Estimated by a model fitted to DFT

4H-SiC, interstitial C next to interstitial K
functional: ML-estimated HSE06
remark: shallow levels aren't counted
+2/+1 charge-state transition energy above the VBM: 0.94 eV